Surrogate-model predictions

formula; symmetry; system; theory; remark; result
ferroelectric orthorhombic HfO2; -; defect pair of hafnium-site tungsten and vanadium in an interstitial position; estimated DFT-HSE06; shallow levels aren't counted; charge-state transition level (1+/0) referenced to the VBM 4.14 eV
alpha-Al2O3; R-3c; Be on Al's site next to interstitial O; estimated DFT-HSE06; shallow levels aren't counted; charge-state transition level (1+/0) referenced to the VBM 1.16 eV
alpha-quartz GeO2; -; defect pair of germanium-site beryllium and germanium-site zinc; surrogate DFT-HSE06; shallow levels aren't counted; charge-state transition level (3-/4-) referenced to the VBM 4.37 eV